Machine-learning estimates for real and hypothetical materials.

When CoAl(110) on VB(101) (CrB structure) is calculated with ML-r2SCAN+rVV10 (remark: this method failed a lab check), the work of separation is 4.10 J m-2.
We ran ML-r2SCAN+rVV10 on Mo(110) on BaO-ended BaSnO3(001) (cubic perovskite structure) (remark: this method failed a lab check) and found that its work of separation is 0.95 J m-2.